Estimates for ideal, clean interfaces

crystal  theory  remark  work of separation [J/m²]
film of hexagonal Nd(0001) on tetragonal NbBO4(100)  surrogate r²SCAN+rVV10  this method failed a lab check: work of separation  2.55
film of cubic SrHg(110) on orthorhombic ZnSb(100)  surrogate r²SCAN+rVV10  this method failed a lab check: work of separation  1.04
film of La(001) on MgSiN2(100) (β-NaFeO2 structure)  surrogate r²SCAN+rVV10  this method failed its lab check  2.04
P-4m2 CdZnTe2(100) [zincblende (110)] on Fd-3m La2Hf2O7(110)  surrogate r²SCAN+rVV10  -  0.43
film of cubic TiN(100) on hexagonal YGa2(0001)  surrogate r²SCAN+rVV10  -  1.65
Im-3m V(110) on P-6m2 ZrTe(10-11)  surrogate r²SCAN+rVV10  -  3.22
film of cubic TiRe(100) on rhombohedral LaCuO3(11-20)  surrogate r²SCAN+rVV10  -  5.71
film of Pt(111) on Al-terminated Ta2AlC(0001) (211 MAX structure)  surrogate r²SCAN+rVV10  this method has passed no lab check, and failed one on pairs that react  5.08
film of hexagonal ZrTe(11-20) on orthorhombic Cu2GeTe3(010)  surrogate r²SCAN+rVV10  -  1.01
film of cubic Al(100) on cubic Nb3Pt(100)  surrogate r²SCAN+rVV10  -  4.1
film of cubic MgAg(110) on tetragonal Ca4As2O(101)  surrogate r²SCAN+rVV10  this method failed a lab check: work of separation  1.04
Pm-3m ScPt3(110) on Fm-3m Al(110)  surrogate r²SCAN+rVV10  -  5.59
film of orthorhombic Pd3Te2(010) on tetragonal BaMoO4(112)  surrogate r²SCAN+rVV10  this method failed a lab check: work of separation  0.63
film of tetragonal Pd4S(001) on monoclinic Ba2ZnO3(001)  surrogate r²SCAN+rVV10  this method failed a lab check: work of separation  1.47
film of cubic ZrMo2(110) on hexagonal HfB2(0001)  surrogate r²SCAN+rVV10  -  5.89
film of cubic CoSi2(111) on hexagonal MoP(0001)  surrogate r²SCAN+rVV10  -  4.68